- Dy1 F1 Mo1 O4 (P21/c, No. 14): ML-r²SCAN (remark: 4f levels left out) estimated volume deformation potential of the minimum direct band gap -0.49 eV
- BaSnS2 (R-3m): ML-r²SCAN+rVV10 estimated volume deformation potential of the minimum direct band gap 1.70 eV
- Ca1 Cr1 Ga1 O4 (Imma, No. 74): ML-r²SCAN+U estimated volume deformation potential of the minimum direct band gap -3.71 eV
- Co1 Mg7 O16 Si4 (P-1, No. 2): ML-r²SCAN+U estimated volume deformation potential of the minimum direct band gap 0.47 eV
- Ba1 La2 S4 (I-42d, No. 122): ML-r²SCAN+rVV10 estimated volume deformation potential of the minimum direct band gap 1.07 eV
- Cd2 Mn1 O6 Sn1 (R3, No. 146): ML-r²SCAN estimated volume deformation potential of the minimum direct band gap -5.67 eV
- Ca1 K1 O8 P2 Y1 (P64, No. 172): ML-r²SCAN estimated volume deformation potential of the minimum direct band gap -4.54 eV
- Al1 Cd4 Cu1 In2 Te9 (P1, No. 1): ML-r²SCAN estimated volume deformation potential of the minimum direct band gap -3.43 eV